# Learned estimates of DFT results for possibly hypothetical materials

1. Cl5Zn3Sn2 (Cmcm): ML-DFT-r2SCAN Poisson ratio 0.328
2. Zr3Po3P8O40 (P2_1): ML-DFT-r2SCAN Poisson ratio 0.239
3. LiSc4Ru12N4O7 (Pm): ML-DFT-r2SCAN Poisson ratio 0.288
4. ZnSe4 (C2/c): ML-r²SCAN+rVV10 Poisson ratio 0.271
5. Ca2RhTaO6 (P2_1/c): ML-DFT-r2SCAN Poisson ratio 0.300
6. Mg5AlSb (P4/mmm): ML-DFT-r2SCAN Poisson ratio 0.298
7. Zr3Sn (Cmcm): ML-DFT-r2SCAN Poisson ratio 0.329
8. LaBi5Nb4Te18 (Cm): ML-DFT-r2SCAN Poisson ratio 0.257
9. GdWN3 (P6_3/mcm): ML-DFT-r2SCAN Poisson ratio 0.327
10. BaSrGa2Se5 (P6_3/m): ML-DFT-r2SCAN Poisson ratio 0.296
11. YScAgZn (F-43m): ML-DFT-r2SCAN Poisson ratio 0.318
12. Mn2TiGa (Pm-3m): ML-DFT-r2SCAN Poisson ratio 0.217
13. PdBiSe4 (C2/m): ML-r²SCAN+rVV10 Poisson ratio 0.355
14. La3Cu2Al9 (Immm): ML-DFT-r2SCAN Poisson ratio 0.217
15. La3Ni4 (Cmcm): ML-DFT-r2SCAN Poisson ratio 0.397
16. Hf2VN4 (P-1): ML-DFT-r2SCAN Poisson ratio 0.258
17. Ca2CuAuGe2 (P3m1): ML-DFT-r2SCAN Poisson ratio 0.262
18. Zr42Ti6AlO7 (Pm): ML-DFT-r2SCAN Poisson ratio 0.293
19. Al2Zn3Co3MoPt (P1): ML-DFT-r2SCAN Poisson ratio 0.304
20. BaAu2GaAl (I-4m2): ML-DFT-r2SCAN Poisson ratio 0.362
21. Ba3Na4Si3Ag2Se12 (P-1): ML-r²SCAN+rVV10 Poisson ratio 0.298
22. Y8Se (P-62m): ML-DFT-r2SCAN Poisson ratio 0.235
23. Ra3SrO4 (Pm-3m): ML-DFT-r2SCAN Poisson ratio 0.289
24. Pd4Al (P2_13): ML-DFT-r2SCAN Poisson ratio 0.381
25. Ac4Pt3Au (Pmm2): ML-DFT-r2SCAN Poisson ratio 0.374
26. thulium nickelate (P2_1/c): ML-r²SCAN+U Poisson ratio 0.299
27. CuIr4S8 (C2/m): ML-DFT-r2SCAN Poisson ratio 0.293
28. Ca2Cu2AsP (P-6m2): ML-DFT-r2SCAN Poisson ratio 0.220
29. Ba6Zn2CuNi (P21/m): ML-DFT-r2SCAN Poisson ratio 0.310
30. Si5Sc4Sb (R-3m): ML-DFT-r2SCAN Poisson ratio 0.257
31. Mg3Ag2Hg (P4/mmm): ML-r²SCAN+rVV10 Poisson ratio 0.326